Estimates from a network trained on simulations for known or invented materials:

AsCsCuNa (P2₁/m) | ML-hybrid DFT (HSE06) | predicted electronic band gap Eg with SOC included 1.22 eV
MgZr4Hg3Se12 (Pm-3m) | ML-hybrid DFT (HSE06) | predicted electronic band gap Eg with SOC included 0.76 eV